Compound  Symmetry  Theory  Result
MgAlSbTe  R3m  ML-r2SCAN+rVV10 and r2SCAN  largest clamped film e31f 0.067 C/m²
Al3MnTi4  I4/mmm  ML-r2SCAN  states at Fermi level 0.496 per eV per atom
Ca3PtS2(103)  Immm  ML-r2SCAN+rVV10  tensile surface stress averaged over directions 1.05 N/m
Al6Ba2Cu2Mg2O15  C2/c  ML-r2SCAN with spin–orbit coupling  conduction spin splitting 0.0 meV